* orthorhombic GeSe (100) on trirutile MgTa$_{2}$O$_{6}$ (100): ML-r²SCAN+rVV10 with HSE06 band edges VBM of GeSe relative to MgTa$_{2}$O$_{6}$ 3.88 eV
* bcc W (100) on top of α-GaGeTe (0001): ML-r²SCAN+rVV10 with HSE06 band edges (remark: this method failed a lab check) Φ$_{Bn}$ 0.64 eV
* ReF$_{4}$ in P2/c, for T = 300 K: ML-r²SCAN+rVV10 isotopically pure κ$_{ph}$ 3.10 W m-1 K-1
* film of cubic KMgF$_{3}$ (110) on tetragonal Ba$_{2}$ZnN$_{2}$ (001): ML-r²SCAN+rVV10 (remark: this method failed a lab check) separation work 0.40 J m⁻²
* Ba$_{4}$Nb$_{6}$O$_{19}$ in P$\bar{1}$: ML-r²SCAN, quasi-harmonic to first order direction-averaged linear expansion coefficient α$_{L}$(300 K) computed with the r2SCAN functional 9.5 ×10⁻⁶ K⁻¹
* BaPd2In3 in Cmcm: ML-r2SCAN meta-GGA ΔH$_{f}$ -0.64 eV atom⁻¹
* Ga$_{4}$Ag$_{7}$ in Cm: ML-r2SCAN meta-GGA elastic shear modulus 23.5 GPa
* amorphous As55Ge20Te25: ML-r²SCAN+rVV10 (remark: a learned potential made the glass) formation energy 0.10 eV atom⁻¹